Q: What does ML-r2SCAN give for a solid solution of carbon in nickel at a temperature of 600 K?
A: The free energy of segregation to grain boundaries is -0.81 eV.

Q: What does ML-r2SCAN+rVV10 give for the Sn4S3(110) surface (I-43d)?
A: The surface energy is 0.36 J/m2.

Q: What does ML-r2SCAN+rVV10 give for HfS2 monolayer in contact with Sc(0001)?
A: The unrelaxed work of separation is 2.69 J/m².

Q: What does ML-r2SCAN give for ZrRhAgS4 (P2/m)?
A: The electron effective mass is 0.59 m_e.

Q: What does ML-r2SCAN give for Ag2MgSb2 (P4/mbm)?
A: The bulk modulus is 63 GPa.

Q: What does ML-r2SCAN give for the PtIrAl2(001) surface (P4/mmm)?
A: The surface energy is 1.70 J/m2.

Q: What does ML-r2SCAN with HSE06 band edges give for Se on F's site in IrF3 (R-3c) (remark: further charges may be stable)?
A: The transition level above valence band (+1/0) is 0.60 eV.

Task: estimate the ML-r2SCAN result for a V3Ge contact on GaP(001).
Answer: interface energy 0.43 J/m²

Q: What does ML-RPBE give for the ZrAlSiAu(0001) surface (P6/mmm)?
A: The adsorption energy of N by RPBE is 0.01 eV.

Task: estimate the ML-r2SCAN result for Bi3AuZr5 (P63/mcm).
Answer: formation energy -0.55 eV/atom

Task: estimate the ML-r2SCAN result for amorphous Se89Sr11 oxide (remark: a learned potential made the glass).
Answer: predicted gap with tail states 2.99 eV

Q: What does ML-DD-RSH-CAM give for the selenium vacancy (V_Se) in ZnGdCsSe3 (Cmcm) (remark: further charges may be stable)?
A: The transition level above valence band (+1/0) is 1.93 eV.